Surrogate-model predictions

ScPt3(111) on a MoN(11-20) substrate / ML-estimated r2SCAN+rVV10 / work of separation W_sep: 3.79 J m⁻²
MoGe2(100) on a NdCd(100) substrate / ML-estimated r2SCAN+rVV10 / work of separation W_sep: 3.04 J m⁻²
Mo2GaC(0001) on a Cu3Sn(100) substrate / ML-estimated r2SCAN+rVV10 / work of separation W_sep: 3.79 J m⁻²
TaB(111) on a ScSe(100) substrate / ML-estimated r2SCAN+rVV10 / work of separation W_sep: 1.85 J m⁻²